compound, space group, case, method, remark, result
VCoSi/InP (001) stack, -, -, ML-r²SCAN, -, energy per unit interface area 1.3 J/m²
In6Ir5Ni, "P2/m, No. 10", -, ML-r²SCAN, -, plasma energy 5.1 eV
Ta9VSi3W, P4/mmm, -, ML-r²SCAN, -, plasma energy 3.2 eV
Ga6MoO12, "C2/c, No. 15", -, ML-HSE, -, estimated band gap Eg 3.6 eV
SrTiO3 (110) (Pm-3m) on CuBSe2 (101) (I-42d), -, -, ML-r2SCAN+rVV10 with HSE06 band edges, -, hole barrier from SrTiO3 into CuBSe2 -2.6 eV
Ba3Ag9Au2, Immm, -, ML-r²SCAN, -, shear modulus G 18 GPa
CrMoO6Ti, "P42nm, No. 102", "(210) surface plane, from the bulk band edges", ML-r2SCAN+U, -, ionization potential (IP) 6.3 eV
Hf5Co8Rh2In5, I4/m, -, ML-r²SCAN, -, shear modulus G 82 GPa
amorphous Sb26Ge12Se45Te17, -, -, ML-r²SCAN, a learned potential made the glass, εs 22
CoNPt, "R-3m, No. 166", (0001) surface plane, an ML model of the study of adsorption in HSE06+D4 (starting from r2SCAN's structures), -, E_ads of CO (HSE06+D4) -1.6 eV
Ra3WO6, Fm-3m, -, ML-r2SCANh, -, ε∞ 4.1
Cu2Ga3, I4/mmm, (102) surface, ML-r²SCAN, -, surface formation energy 0.8 J/m²
Au3P5Sr2, "Cmc21, No. 36", -, ML-r²SCAN, -, plasma energy 1.9 eV
Ra3Y8Co3O18, P21, -, ML-r²SCAN, -, electronic contribution to the dielectric constant from r2SCAN 4.4
"a-ZrO2 with a crystalline WZrC2 metal gate, with 7 O/nm² at the interface", -, -, ML-r²SCAN, a learned potential made the glass, work of separation with slabs frozen at the interface geometry 2.8 J/m²
In0.875Al0.125As0.625Sb0.375/InAlAs (In content 31.25%) heterojunction grown on InP(001), -, -, ML-HSE06 with spin–orbit coupling, this method failed a lab check, hole barrier from In0.875Al0.125As0.625Sb0.375 into In0.3125Al0.6875As 0.8 eV